Values estimated by a neural network for materials that may not exist (not simulated directly)

When the RhSb/AlP(110) metal-semiconductor junction is calculated with ML-r²SCAN, the interface energy per unit area is 0.8 J/m2.
When the Au3Cu/Ge(110) metal-semiconductor junction is calculated with ML-r²SCAN, the interface energy per unit area is 0.6 J/m2.
We ran ML-r²SCAN on the Hf5Ge3/InAlP2(001) metal-semiconductor junction and found that its interface energy per unit area is 0.0 J/m2.
When the Y5Ge3/4H-SiC(0001) metal-semiconductor junction is calculated with ML-r²SCAN, the interface energy per unit area is 1.6 J/m2.
We ran ML-r²SCAN on the MoRh3/β-Ga2O3(100) metal-semiconductor junction and found that its interface energy per unit area is 2.4 J/m2.
When the TaPt3/Si(001) metal-semiconductor junction is calculated with ML-r²SCAN, the interface energy per unit area is 0.2 J/m2.
When the Ag3In/Cd2SeTe(001) metal-semiconductor junction is calculated with ML-r²SCAN, the interface energy per unit area is 0.5 J/m2.
We ran ML-r²SCAN on the Ta/GaN(0001) metal-semiconductor junction and found that its interface energy per unit area is -0.6 J/m2.
When the TiFe/4H-SiC(0001) metal-semiconductor junction is calculated with ML-r²SCAN, the interface energy per unit area is 2.1 J/m2.
We ran ML-r²SCAN on the Na/BAs(001) metal-semiconductor junction and found that its interface energy per unit area is -0.6 J/m2.
We ran ML-r²SCAN on IrO2 on N-terminated diamond(001) and found that its interface energy per unit area is 2.1 J/m2.
We ran ML-r²SCAN on PtSi on CdSe(0001) and found that its interface energy per unit area is 0.8 J/m2.